Compound & Functional & Remark & Average bond length [Å] \\
\hline
amorphous iron-niobium-boron alloy (63 at.% Fe, 7 at.% Nb and 30 at.% B) & ML-r²SCAN & a learned potential made the glass & 2.44 \\
amorphous cobalt-titanium-phosphorus alloy (77 at.% Co, 18 at.% Ti and 5 at.% P) & ML-r²SCAN & a learned potential made the glass & 2.56 \\
a-Si0.512C0.488:H (18 at.% H, density 1.769 g/cm³) & ML-r2SCAN+rVV10 & a learned potential made the glass & 1.91 \\
a-Zr-Zn-O (cation ratio Zr:Zn = 70:30) & ML-r2SCAN+rVV10 & a learned potential made the glass & 2.10 \\
a-Al20.4Mg13.5La9.6O52.6N4 & ML-r2SCAN+rVV10 & a learned potential made the glass & 2.08 \\
amorphous boron trioxide & ML-r2SCAN+rVV10 & a learned potential made the glass & 1.45 \\
amorphous niobium-zirconium-boron (48 at.% Nb, 7 at.% Zr and 45 at.% B) & ML-r²SCAN & a learned potential made the glass & 2.65 \\
amorphous indium-germanium-selenium (22 at.% In, 34 at.% Ge and 44 at.% Se) & ML-r2SCAN+rVV10 & a learned potential made the glass & 2.61 \\
amorphous germanium-tellurium (53 at.% Ge and 47 at.% Te) & ML-r2SCAN+rVV10 & a learned potential made the glass & 2.68 \\
a-Si-P-Ca-O (cation ratio Si:P:Ca = 39:36:25) & ML-r2SCAN+rVV10 & a learned potential made the glass & 1.85 \\
amorphous Pb15Te57S28 & ML-r2SCAN+rVV10 & a learned potential made the glass & 2.74 \\
amorphous Hf50S28Zr22 oxide & ML-r2SCAN+rVV10 & a learned potential made the glass & 2.00 \\